Approximate values from a learned model for possibly hypothetical materials

monoclinic GaPd<sub>3</sub>Sn<sub>5</sub> [C2/m] by ML-r²SCAN -> plasma energy 4.6 eV
Ni13Al3 [Im-3m] by ML-r2SCAN, from the Fermi surface -> average plasma frequency 4.2 eV
monoclinic CrGa<sub>2</sub>Ni<sub>2</sub> [C2/m] by ML-r²SCAN -> plasma energy 3.1 eV
tetragonal Co<sub>2</sub>FeGeHf [P4/mmm] by ML-r²SCAN -> plasma energy 2.0 eV
tetragonal Cr<sub>3</sub>Pd<sub>13</sub>V<sub>8</sub> [P4/mmm] by ML-r²SCAN -> plasma energy 2.7 eV
tetragonal Au<sub>2</sub>LaSn [P4/mmm] by ML-r²SCAN -> plasma energy 5.8 eV
Ca3In12Sn [P3] by ML-r²SCAN -> plasma energy 4.6 eV
tetragonal CaCu<sub>8</sub>LaSb<sub>4</sub> [P-4m2] by ML-r²SCAN -> plasma energy 3.1 eV
orthorhombic InMgZr<sub>4</sub> [Cmmm] by ML-r²SCAN -> plasma energy 3.0 eV
tetragonal Cu<sub>2</sub>OSc<sub>2</sub>Ti<sub>2</sub> [I4/mmm] by ML-r²SCAN -> plasma energy 2.5 eV
tetragonal Ba<sub>5</sub>Bi<sub>3</sub>KO<sub>18</sub>Sn<sub>3</sub> [I-42m] by ML-r²SCAN -> plasma energy 2.3 eV
rhombohedral Cr<sub>3</sub>Cu<sub>6</sub>Fe<sub>3</sub>Ga<sub>3</sub>Ir<sub>2</sub>Ru<sub>3</sub> [R3m] by ML-r²SCAN -> plasma energy 2.4 eV
Ba5AgZn2 [I4/mcm] by ML-r²SCAN -> plasma energy 1.8 eV
tetragonal Co<sub>4</sub>Pt<sub>5</sub>Sb [P4/m] by ML-r²SCAN -> plasma energy 4.3 eV
Y5Co2In4 [Pbam] by ML-r²SCAN -> plasma energy 2.5 eV
orthorhombic Ag<sub>7</sub>PdSeTe<sub>7</sub> [Pmm2] by ML-r²SCAN -> plasma energy 3.1 eV